ML estimates for possibly hypothetical materials (not simulated directly):

With ML-r²SCAN+rVV10, we obtain for amorphous Sb83Y11Al6 oxynitride with 50% N (remark: a learned potential made the glass) a Young's modulus of elasticity of 68 GPa.